Machine-learning estimates, not calculations

When tetragonal Nb$_5$Ge$_3$(110)/tetragonal Hf$_3$Te$_2$(001) is calculated with ML-r2SCAN+rVV10, the work of interfacial separation is 1.2 J m-2.

We ran ML-r2SCAN+rVV10 on A15 Cr$_3$Si(110)/cubic ScPdSb(110) (remark: this method failed a lab check: work of separation) and found that its work of interfacial separation is 3.3 J m-2.